SbHf<sub>2</sub>Se<sub>4</sub> (Cm) by ML-HSE → predicted E<sub>g</sub> 0.00 eV
junction between PbTiO<sub>3</sub> and SrZr<sub>0.25</sub>Sn<sub>0.75</sub>O<sub>3</sub>, (001) orientation, at the in-plane lattice constant of PbTiO<sub>3</sub> by an ML model of a dielectric-dependent hybrid+SOC (remark: this method failed a lab check) → conduction band offset (second layer relative to the first layer) 1.54 eV
barium yttrium oxide (Fd-3m), barium vacancy by ML-r²SCAN with HSE06 band edges (remark: further charges may be stable) → (+/0) charge transition level above the VBM 0.93 eV
copper bismuth sulfide (Cu<sub>2</sub>BiS<sub>4</sub>) (P-6) by ML-r²SCAN → modulus of rigidity (G) 17.7 GPa
junction between GaAs<sub>0.6875</sub>P<sub>0.3125</sub> and In<sub>0.3125</sub>Al<sub>0.6875</sub>As, (110) orientation, at the in-plane lattice constant of InAs by ML-HSE06+SOC (remark: this method failed a lab check) → valence band offset (first layer relative to the second layer) 0.37 eV
a-Ge<sub>51</sub>S<sub>40</sub>Sb<sub>9</sub> by ML-HSE (remark: a learned potential made the glass) → predicted band gap excluding tail states 1.67 eV
HfZr5N5 (C2/m), Hf and Zr on each other's sites, charge: 0 by ML-r²SCAN → ΔE for site exchange of a nearby atom pair -0.03 eV
Zn(0001) on CaO(001) (rock salt structure) by ML-r²SCAN+rVV10 (remark: this method failed a lab check) → work of separation W<sub>sep</sub> 0.75 J/m²